compound  space group  method  reflectance at 633 nm [%]
Cu5GaAl2  I4/mmm  ML-r²SCAN  65
tetragonal Sr2Pt4Zn3Ge  P-4m2, #115  ML-r²SCAN  63
orthorhombic BaAl  Cmcm, #63  ML-r²SCAN  48
Hf6Ge  I4/mmm  ML-r²SCAN  57